Machine-learning estimates for possibly hypothetical materials (not simulated directly)

ML-DFT-r2SCAN run on non-crystalline Fe₈₁Ta₁₉ (at.%) (remark: a learned potential made the glass; the modulus is about 15% above a fully relaxed glass's) finished: modulus of elasticity = 151 GPa